Estimates for ideal, clean interfaces

{"formula": "Pd4S(100) on top of Ru(0001)", "xc": "ML-predicted r2SCAN+rVV10", "work of separation [J/m²]": 3.8}
{"formula": "NdN(100) on top of Sn2S3(001)", "xc": "ML-predicted r2SCAN+rVV10", "work of separation [J/m²]": 0.9}